Learned estimates of DFT results for possibly hypothetical materials (not calculations).

We ran ML-r2SCAN+U on Ca2U2Mn3CuO12 in Cc, monoclinic and found that its mean electron effective mass is 8.3 electron masses. When C8H8O3(10-1) surface in P-1, triclinic is calculated with ML-r2SCAN, the surface energy is 0.10 J/m². When Zn2Al2PN5(130) surface in Cc, monoclinic is calculated with ML-RPBE, the adsorption energy of H by RPBE is -0.62 eV. When TiGe in F-43m, cubic is calculated with ML-HSE06, the formation energy is -0.20 eV per atom.